{"compound": "Li2B2Se5", "space_group": "C2/c", "system": "O atom occupying a Se lattice site", "method": "ML-HSE06", "remark": "further charges may be stable", "transition level above valence band (0/-1) [eV]": 1.85}
{"compound": "RbAgAc2F8", "space_group": "Pmmm", "system": "vacant F site", "method": "ML-HSE06", "remark": "further charges may be stable", "transition level above valence band (0/-1) [eV]": 4.85}
{"compound": "AlN", "space_group": "P63mc", "system": "Al on N's site", "method": "ML-HSE06", "remark": "further charges may be stable", "transition level above valence band (0/-1) [eV]": 4.06}
{"compound": "KB4CN3", "space_group": "Pmm2", "system": "Sc atom occupying a C lattice site", "method": "ML-HSE06", "remark": "further charges may be stable", "transition level above valence band (0/-1) [eV]": 1.75}